Estimated by a model fitted to DFT

When v_Si-mediated Ti_Si diffusion in 3C-SiC (F-43m, No. 216) (charge state -2) is calculated with surrogate r2SCAN meta-GGA, the migration barrier is 3.91 eV.

When Cr_i diffusion in wurtzite AlN (P63mc, No. 186) (charge state +2) is calculated with surrogate HSE06 hybrid DFT, the migration barrier is 2.39 eV.

We ran estimated r2SCAN meta-GGA on Lu migration by the interstitial mechanism in TiO2 (P42/mnm) (rutile, charge +3) and found that its migration barrier is 1.53 eV.